ML-DFT (r2SCAN) predicts that Lu3ScTe4S2 (R3) has an ε(0) of 17.8. ML-DFT (r2SCAN) gives Ba2PbBi2Si3O12 (P-1) an ε(0) of 16.7.